Estimates, from a fitted model

# ML-estimated melting temperature [kelvins]; ML-estimated Debye temperature Θ_D [K]
MgIr2O5 | 1744, 420
V6S5 | 1942, 470
BaTbCuSe3 (Cmcm) | 1538, 220
KCsBr2 | 908, 140
TlBr3 | 427, 100
LaCu | 972, 170
MnCd2 | 972, 230
Y3B5O12 | 1792, 760